Estimates, from a fitted model

# ML-estimated energy of formation [eV atom⁻¹]; ML-estimated melting point [K]; ML-estimated highest optical phonon frequency [THz]
Ta4C5 [No. 87], -0.62 3280 21.7
ZnH2, 0.04 417 53.5
NaSmF4, -3.99 1192 12.1
CsGaRb2CO5, -2.02 1147 41.3
LuHgO2, -2.48 1651 18.4
La0.8Y0.2H1.9, -0.72 1476 33.2
NaSr, -0.02 617 4.07
Ca2Br2O, -2.77 1310 13.1